Machine-learning estimates for known or invented materials.

At the ML-r2SCAN+rVV10 with HSE06 band edges level, a cadmium-on-tellurium antisite defect in CaCdTe$_{2}$ (space group R3m, no. 160) (remark: further charges may be stable) shows a donor level (0/1+) below E$_{c}$ of 0.9 eV.